Approximate values from a learned model for real and hypothetical materials (not calculations)

Formula & Functional & Remark & CBM of the second layer relative to the first layer [eV] \\
\hline
AlAs$_{0.6875}$P$_{0.3125}$/In$_{0.1875}$Al$_{0.8125}$P interface on a (001) In$_{0.5}$Al$_{0.5}$P substrate & ML-HSE06 with spin–orbit coupling & this method failed a lab check & -0.1 \\
CdS$_{0.0625}$Te$_{0.9375}$/Cd$_{0.625}$Mg$_{0.375}$Te interface on a (001) Hg$_{0.625}$Zn$_{0.375}$Te substrate & ML-HSE06 with spin–orbit coupling & this method failed a lab check & 0.5 \\
In$_{0.375}$Ga$_{0.625}$As$_{0.4375}$Sb$_{0.5625}$/In$_{0.4375}$Al$_{0.5625}$As$_{0.5}$P$_{0.5}$ interface on a (001) In$_{0.5625}$Al$_{0.4375}$As substrate & ML-HSE06 with spin–orbit coupling & this method failed a lab check & 0.4 \\
In$_{0.25}$Al$_{0.625}$Ga$_{0.125}$As$_{0.0625}$Sb$_{0.9375}$/Al$_{0.375}$Ga$_{0.625}$As$_{0.0625}$Sb$_{0.9375}$ interface on a (001) InAs substrate & ML-HSE06 with spin–orbit coupling & this method failed a lab check & -0.1 \\
MgS$_{0.125}$Se$_{0.875}$/InP interface on a (001) InP substrate & ML-HSE06 with spin–orbit coupling & this method failed a lab check & -0.8 \\
AlAs/Al$_{0.75}$Ga$_{0.25}$As$_{0.6875}$Sb$_{0.3125}$ interface on a (001) GaAs substrate & ML-HSE06 with spin–orbit coupling & this method failed a lab check & 0.1 \\
Cd$_{0.8125}$Mg$_{0.1875}$S$_{0.75}$Se$_{0.25}$/InAs$_{0.3125}$P$_{0.6875}$ interface on a (110) Cd$_{0.0625}$Mg$_{0.9375}$Se substrate & ML-HSE06 with spin–orbit coupling & this method failed a lab check & -0.1 \\
InAs/In$_{0.5625}$Ga$_{0.4375}$As interface on a (001) InAs substrate & ML-HSE06 with spin–orbit coupling & this method failed a lab check & 0.1 \\
Al0.75Ga0.25As/In0.3125Al0.6875As on InP(001) & ML-HSE06 with spin–orbit coupling & this method failed a lab check & 0.1 \\
MgS0.8125Se0.1875/GaAs on GaAs(001) & ML-HSE06 with spin–orbit coupling & this method failed a lab check & -0.5 \\
Al0.75Ga0.25As0.3125P0.6875/Zn0.125Mg0.875S0.0625Se0.9375 on In0.25Al0.75As(001) & ML-HSE06 with spin–orbit coupling & this method failed a lab check & 0.4 \\
ZnS0.5Te0.5/In0.3125Ga0.6875Sb on GaAs(001) & ML-HSE06 with spin–orbit coupling & this method failed a lab check & -0.5 \\
Cd$_{0.5}$Mg$_{0.5}$Se$_{0.375}$Te$_{0.625}$/In$_{0.1875}$Al$_{0.8125}$As interface on a (110) GaSb substrate & ML-HSE06 with spin–orbit coupling & this method failed a lab check & -0.2 \\
CdS$_{0.625}$Te$_{0.375}$/In$_{0.875}$Ga$_{0.125}$Sb interface on a (001) In$_{0.625}$Ga$_{0.375}$Sb substrate & ML-HSE06 with spin–orbit coupling & this method failed a lab check & 0.0 \\
In$_{0.25}$Al$_{0.125}$Ga$_{0.625}$As/In$_{0.25}$Ga$_{0.75}$As interface on a (001) GaAs substrate & ML-HSE06 with spin–orbit coupling & this method failed a lab check & -0.1 \\
In$_{0.125}$Ga$_{0.875}$N/AlN interface on a (10−10) Al$_{0.1875}$Ga$_{0.8125}$N substrate & ML-HSE06 with spin–orbit coupling & this method failed a lab check & 1.5 \\
InAs$_{0.4375}$P$_{0.5625}$/Hg$_{0.25}$Zn$_{0.375}$Mg$_{0.375}$S$_{0.0625}$Se$_{0.9375}$ interface on a (001) InP substrate & ML-HSE06 with spin–orbit coupling & this method failed a lab check & 0.2 \\
InAs$_{0.875}$Sb$_{0.125}$/MgSe$_{0.6875}$Te$_{0.3125}$ interface on a (001) Hg$_{0.6875}$Cd$_{0.3125}$Se substrate & ML-HSE06 with spin–orbit coupling & this method failed a lab check & 1.4 \\
AlAs$_{0.75}$P$_{0.25}$/AlAs interface on a (001) Al$_{0.1875}$Ga$_{0.8125}$Sb substrate & ML-HSE06 with spin–orbit coupling & this method failed a lab check & 0.1 \\
GaAs$_{0.6875}$P$_{0.3125}$/ZnSe$_{0.8125}$Te$_{0.1875}$ interface on a (110) Ge substrate & ML-HSE06 with spin–orbit coupling & this method failed a lab check & 0.1 \\
In0.3125Al0.6875P/AlAs on In0.423Ga0.577As(110) & ML-HSE06 with spin–orbit coupling & this method failed a lab check & 0.2 \\
Al$_{0.375}$Ga$_{0.625}$As$_{0.875}$P$_{0.125}$/GaAs interface on a (001) GaAs substrate & ML-HSE06 with spin–orbit coupling & this method failed a lab check & -0.3 \\
AlAs$_{0.875}$P$_{0.125}$/Al$_{0.0625}$Ga$_{0.9375}$As interface on a (001) InP substrate & ML-HSE06 with spin–orbit coupling & this method failed a lab check & -0.3 \\
Al$_{0.75}$Ga$_{0.25}$As$_{0.1875}$P$_{0.8125}$/In$_{0.125}$Al$_{0.25}$Ga$_{0.625}$P interface on a (001) AlAs$_{0.625}$P$_{0.375}$ substrate & ML-HSE06 with spin–orbit coupling & this method failed a lab check & 0.2 \\